CsLu3Ag2Cl6 (P-3m1, No. 164) by ML-r2SCAN+rVV10 -> formation energy from the elements -1.85 eV/atom